According to ML-r2SCAN+rVV10, a film of Ca₄Bi₂O (001) on zinc silicon nitride (010) has an interfacial dipole of -0.8 eV.
According to ML-r2SCAN+rVV10 shifted to the HSE06 gap, Cs₄UGa₂Te₃S₃ [Cc] has an ideal solar cell efficiency for a 0.5 μm thick absorber with direct absorption only of 17 %.
According to ML-r2SCAN+rVV10, Fm-3m Rb2Se(110) on R-3m GeSb2Te4(0001) has a d_min (film–substrate) of 3.3 Å.
According to ML-r2SCAN+rVV10, Cd(0001) on LiF(001) (rock salt structure) has an equilibrium interface separation d_eq of 3.2 Å.